Machine-learning estimates, not calculations

When Ge on Al's site next to N on O's site in θ-Al2O3 (space group C2/m) is calculated with ML-estimated HSE06 hybrid DFT, the binding energy (positive if bound) for Ge_Al^{-1} + N_O^{-1} ⇌ (Ge_Al–N_O)^{-2} is -0.32 eV.
When Mn on Si's site next to interstitial Si in β-Si3N4 (space group P63/m) is calculated with surrogate HSE06 hybrid DFT, the binding energy (positive if bound) for Fermi level at the conduction band minimum is -0.45 eV.